Task: estimate the ML-r²SCAN result for a pair of Cu_Re and Re_Cu antisite defects in CuRe7 (P-6m2) (charge: 0).
Answer: energy to exchange two nearby atoms 0.86 eV

Q: What does ML-r²SCAN give for a pair of Tm_Mg and Mg_Tm antisite defects in TmMg (Pm-3m) (charge: 0)?
A: The energy to exchange two nearby atoms is 1.12 eV.

Q: What does ML-r²SCAN give for a pair of Zn_Ge and Ge_Zn antisite defects in Zn2GeO4 (Pnma) (charge: 0)?
A: The energy to exchange two nearby atoms is 3.02 eV.

Task: estimate the ML-r²SCAN result for a pair of Al_In and In_Al antisite defects in AlIn2BiF12 (I222) (charge: 0).
Answer: energy to exchange two nearby atoms 0.21 eV

Q: What does ML-r²SCAN give for a pair of Ge_Zn and Zn_Ge antisite defects in YZnGe (P63/mmc) (charge: 0)?
A: The energy to exchange two nearby atoms is 1.10 eV.

Task: estimate the ML-r²SCAN result for a pair of As_Sb and Sb_As antisite defects in ordered GaSb0.125As0.875 (Pmn21) (charge: 0).
Answer: energy to exchange two nearby atoms -0.23 eV

Q: What does ML-r²SCAN give for Al and Pt on each other's sites in PtAl3 (Cmcm) (charge: 0)?
A: The energy to exchange two nearby atoms is 1.86 eV.

Task: estimate the ML-r2SCAN+rVV10 result for As and P on each other's sites in Ca3Ga28As21P9 (Cmcm) (charge: 0).
Answer: energy to exchange two nearby atoms -0.10 eV